All results below come from a machine-learned surrogate that estimates what the named method would give; none is a calculation or measurement. Some random noise has been added.

Applied to the complex formed when an interstitial Pd atom joins a complex of one vacancy and two Se on adjoining lattice sites in Ge, ML-HSE06 gives the neutral-interstitial binding energy as about 2.22 eV.
According to ML-HSE06, the pair binding strength (energy by which the neutral pair lies below its separate neutral constituents) for a pair of adjacent defects in Si (Fd-3m) comprising interstitial Ti and an interstitial H atom equals 1.90 eV.
Next is the first-neighbour pair formed by one Sb atom in place of a host Si atom and the Li_Si substitutional defect in SiGe, where ML-HSE06 puts the binding energy (neutral pair relative to its separate neutral parts, positive if bound) at 1.68 eV.
With ML-HSE06, the pair binding energy for Ge (Fd-3m) in which a vacant Ge site has captured a single Zn interstitial (remark: all defects neutral) is 4.03 eV.
If ML-HSE06 is used for the Ta_Ge substitutional defect and S on a host lattice site on neighbouring sites in Ge (Fd-3m), the resulting binding energy (neutral pair relative to its separate neutral parts, positive if bound) is about 1.7 eV.
Based on ML-HSE06, the neutral complex binding energy for a complex of Mo occupying one Si site and the Ru interstitial at nearest-neighbour separation in Si (Fd-3m) is estimated at about 1.9 eV.
Density functional theory with ML-HSE06 puts the pair binding energy for a defect pair in Si with Fe on a host lattice site next to Sr at a site normally held by Si (remark: all defects neutral) at 2.0 eV.
System: a monovacancy with two Te and one Zn substituted in its first shell in Si (Fd-3m); functional: ML-HSE06; overall cluster binding energy (all species neutral, positive when more stable than the fully separated parts): about 7.9 eV.
Question: For an interstitial H atom bound to a monovacancy with three Te substituted in its first shell in germanium, what is the neutral-interstitial binding energy in ML-HSE06? Answer: about 1.6 eV.
